(011) K2Pd(NO3)4 surface [P21/c, No. 14], from the bulk band edges / ML-r2SCAN / E_vac − E_VBM: 6.1 eV
Gd3InO6 [R-3, No. 148], vacant O site / ML-HSE06 (remark: further charges may be stable) / (+1/0) CTL above the VBM: 3.1 eV
K0.5Na0.5SbO3/PbTiO3 on a (001) SrSnO3 substrate / an ML model of a dielectric-dependent hybrid + spin-orbit coupling (remark: this method failed a lab check) / valence band offset of K0.5Na0.5SbO3 with respect to PbTiO3: -1.5 eV
Al0.8125Ga0.1875As/AlAs0.875P0.125 on a (110) GaAs substrate / ML-HSE06 + spin-orbit coupling (remark: this method failed a lab check) / valence band offset of Al0.8125Ga0.1875As with respect to AlAs0.875P0.125: 0.2 eV
Ba7SnNb16O48 [Fmm2, No. 42] / ML-r2SCAN / hole eff. mass: 6 mₑ
amorphous Sb0.52As0.48 / ML-r2SCAN+rVV10 (remark: a learned potential made the glass) / density: 5.7 g cm⁻³
amorphous Te0.47S0.33Ge0.15Sn0.05 / ML-r2SCAN+rVV10 (remark: a learned potential made the glass) / density: 4.6 g cm⁻³
(11-21) Ge6CO2 surface [P-31m, No. 162] / ML-PBEsol / work function Φ: 4.7 eV
1L ZrSe2 contacted by Au(110) / ML-r2SCAN+rVV10 / work of separation without relaxation: 0.8 J m⁻²
N10H17 [P-1], (110) surface / ML-r2SCAN+rVV10 / E_vac − E_VBM: 4.5 eV
Mg(O3)2 [Fddd, No. 70], T = 300 K / ML-r2SCAN / lattice thermal conductivity κ_l in the absence of isotopic disorder: 2.3 W m⁻¹ K⁻¹
amorphous Si0.58Zn0.42O1.58 / ML-r2SCAN (remark: a learned potential made the glass) / static dielectric constant ε_0: 6.6
(100) Cs2WO2Cl4 surface [Imm2, No. 44], from the bulk band edges / ML-HSE06 / E_vac − E_VBM: 7.1 eV
PbSnO3/PbZr0.75Ti0.25O3 on a (001) PbSnO3 substrate / an ML model of a dielectric-dependent hybrid + spin-orbit coupling (remark: this method failed a lab check) / conduction band offset of PbZr0.75Ti0.25O3 with respect to PbSnO3: 0.5 eV
CaPt2AuSi [P4/nmm, No. 129] / ML-r2SCAN / bulk modulus B: 136 GPa
Ag5InSn [P21/m, No. 11] / ML-r2SCAN / ω_p: 6.3 eV
ThPd3In4 [P4mm, No. 99] / ML-r2SCAN / estimated band gap: 0.0 eV
(110) Sr3ZnO4 surface [P213, No. 198] / ML-r2SCAN / E_vac − E_VBM: 3.7 eV
ordered Zn6GaSn0.5Ge0.5 [P4/mmm, No. 123] / ML-r2SCAN / estimated band gap: 0.0 eV
Ti2NiIrCu2Ga2 [P-4m2, No. 115] / ML-r2SCAN / ω_p: 3.0 eV
(010) MgZr7Al14Fe3Mo surface [Pc, No. 7] / ML-r2SCAN / surface energy: 1.8 J m⁻²
BaLa2PtO5 [P4/mbm, No. 127] / ML-r2SCAN / static k value: 29
PbZr0.5Ti0.5O3/Sr0.5Pb0.5HfO3 on a (001) LaScO3 substrate / an ML model of a dielectric-dependent hybrid + spin-orbit coupling (remark: this method failed a lab check) / valence band offset of PbZr0.5Ti0.5O3 with respect to Sr0.5Pb0.5HfO3: 0.1 eV
P-4m2 AlGaAs2(112) [zincblende (110)] on a Pnma CaSnO3(010) substrate / ML-r2SCAN+rVV10 with HSE06 band edges / valence band offset of AlGaAs2 with respect to CaSnO3: 2.9 eV